Estimated by a model fitted to DFT

[ML-estimated r2SCAN+rVV10] NbP(001)/TiB2(10-12) junction: work of separation = 3.9 J/m²
[ML-estimated r2SCAN+rVV10] KO(110)/RuSi(110) junction: work of separation = 1.47 J/m²
[ML-estimated r2SCAN+rVV10] Nb3Si2(100)/NbAs(103) junction: work of separation = 2.88 J/m²
[ML-estimated r2SCAN+rVV10] MoGe2(001)/InS(010) junction (remark: this method failed a lab check: work of separation): work of separation = 1.82 J/m²
[ML-estimated r2SCAN+rVV10] Rh(111) deposited on C54-structured TiSi2(010) (remark: this method has passed no lab check, and failed one on pairs that react): work of separation = 4.66 J/m²
[ML-estimated r2SCAN+rVV10] Tc(0001)/TeO3(0001) junction (remark: this method failed a lab check: work of separation): work of separation = 5.49 J/m²
[ML-estimated r2SCAN+rVV10] PbBi2S4(001)/BiOCl(001) junction: work of separation = 0.29 J/m²
[ML-estimated r2SCAN+rVV10] ScB2(10-11)/Bi2Te2Se(0001) junction (remark: this method failed a lab check: work of separation): work of separation = 0.86 J/m²